Machine-learning estimates, not calculations

| Formula | Method | Remark | W_sep [J/m2] |
|---|---|---|---|
| orthorhombic CaSnO₃(010)/rhombohedral Al₄C₃(0001) | ML-r2SCAN+rVV10 | - | 1.75 |
| cubic YSe(100)/tetragonal V₃B₂(100) | ML-r2SCAN+rVV10 | - | 2.44 |
| body-centered cubic Ta(100)/rhombohedral ScBO₃(101̄4) | ML-r2SCAN+rVV10 | this method failed a lab check: work of separation | 1.32 |
| rhombohedral NaN₃(011̄2)/orthorhombic SiS₂(110) | ML-r2SCAN+rVV10 | - | 0.2 |
| hexagonal PdTe(101̄1)/tetragonal Pt₂Si(101) | ML-r2SCAN+rVV10 | - | 1.92 |
| cubic LaPb₃(111)/bct In(101) | ML-r2SCAN+rVV10 | - | 1.09 |
| Cu₃Au(111) coating on VB(111) | ML-r2SCAN+rVV10 | this method has passed no lab check, and failed one on pairs that react | 3.27 |
| hexagonal LiO(101̄2)/tetragonal ScVO₄(110) | ML-r2SCAN+rVV10 | - | 1.25 |
| face-centered cubic Rh(111)/NaCl-type LiI(100) | ML-r2SCAN+rVV10 | this method failed a lab check: work of separation | 0.8 |
| Fd-3m YPt2(110) on Fm-3m KH(110) | ML-r2SCAN+rVV10 | this method failed a lab check: work of separation | 1.27 |
| body-centered cubic W(111)/hexagonal NbSe₂(0001) | ML-r2SCAN+rVV10 | - | 2.16 |
| hexagonal NbAu₂(112̄0)/tetragonal Ba₂Nb₅O₉(001) | ML-r2SCAN+rVV10 | - | 1.77 |